These calculated values have been blurred a little, so none is exact

F at a site normally held by O and a vacancy on the Al sublattice on neighbouring sites in corundum (Al2O3) was studied in approximate HSE06 (remark: the host may rearrange around F_O–v_Al(+1)), where its energy of the +1/0 transition below the conduction band bottom equals 7.42 eV.
Within approximate HSE06, the nearest-neighbour pair of F at a site normally held by O and an empty Ti lattice site in rutile TiO2 (remark: sensitive to the host's soft mode; the host may rearrange around F_O–v_Ti(+1); F_O–v_Ti can rearrange into a lower defect) is found to have a depth of the +1/-3 level below the CBM of 2.17 eV.